Surrogate-model predictions

silicon, nearest-neighbor pair of a Zn_Si substitution and substitutional Sb on the Si sublattice by surrogate HSE06 (remark: shallow levels aren't counted) => transition level above valence band (0/-1) 0.29 eV
zinc-blende AlAs, extra, interstitial hydrogen atom beside magnesium replacing an aluminum atom by estimated HSE06 (remark: shallow levels aren't counted) => transition level above valence band (0/-2) 1.58 eV
CaF2 (Fm-3m), O on the F sublattice directly beside interstitial Cl by ML-estimated HSE06 (remark: shallow levels aren't counted) => ε(+2/+1) above the valence band maximum 1.54 eV
4H-SiC, 1NN complex of F occupying one C site with one Fe atom in an interstitial position by ML-estimated HSE06 (remark: shallow levels aren't counted) => transition level above valence band (+3/+2) 0.56 eV
monoclinic ZrO2 (P21/c), nearest-neighbour pair of a single Si atom replacing Zr and one H atom in an interstitial position by ML-estimated HSE06 (remark: shallow levels aren't counted) => ε(+1/-1) above the valence band maximum 3.61 eV
β-Si3N4, Si-on-N substitution next to In occupying one Si site by ML-predicted HSE06 (remark: shallow levels aren't counted) => energy of the +1/0 transition above the valence band top 2.14 eV
wurtzite ZnO (P63mc), As-on-Zn substitution and a single Mg atom replacing Zn side by side by ML-estimated HSE06 (remark: shallow levels aren't counted) => energy of the +2/+1 transition above the valence band top 1.41 eV
hexagonal La2O3, complex of Cl in place of one O atom and Sr in place of one La atom by surrogate HSE06 (remark: shallow levels aren't counted) => energy of the +3/+2 transition above the valence band top 0.28 eV
α-quartz SiO2, Te on O's site next to interstitial O by estimated HSE06 (remark: shallow levels aren't counted) => thermodynamic 0/-1 level above the valence band 5.05 eV
tetragonal SrTiO3, complex of substitutional As on the Sr sublattice and Nb at a Sr site by ML-HSE06 (remark: shallow levels aren't counted) => thermodynamic +6/+4 level above the valence band 1.29 eV
2H-AlN, Fe_Al substitutional defect with the Mg-on-Al substitution as its nearest neighbour by estimated HSE06 (remark: shallow levels aren't counted) => location of ε(0/-1) above the valence band edge 1.09 eV
monoclinic HfO2, Cu_Hf-Si_Hf complex by ML-estimated HSE06 (remark: shallow levels aren't counted) => E(+1/0) − E_VBM 0.61 eV
rhombohedral LaAlO3 (R-3c), single H interstitial adjacent to substitutional B on the Al site by estimated HSE06 (remark: shallow levels aren't counted) => transition level above valence band (+1/-1) 4.34 eV
C-type Sc2O3, single Hf atom replacing Sc and the Sb_Sc substitutional defect side by side by ML-estimated HSE06 (remark: shallow levels aren't counted) => location of ε(-1/-3) above the valence band edge 5.49 eV
BN (F-43m), O_N-Sc_B pair by estimated HSE06 (remark: shallow levels aren't counted) => thermodynamic +1/0 level above the valence band 4.85 eV
HfSiO4 (I41/amd), nearest-neighbour configuration of the Fe-on-Hf substitution and the Ga-on-O substitution by estimated HSE06 (remark: shallow levels aren't counted) => +1/0 level, VBM-referenced 3.31 eV